{"compound": "EuCuNpS6", "space_group": "Cc", "method": "ML-DFT-r2SCAN", "remark": "without LO-TO splitting", "ω_max(Γ) [cm⁻¹]": 460}
{"compound": "Ru₂WNi", "space_group": "P2/m", "method": "ML-DFT-r2SCAN", "plasma frequency [eV]": 5.11}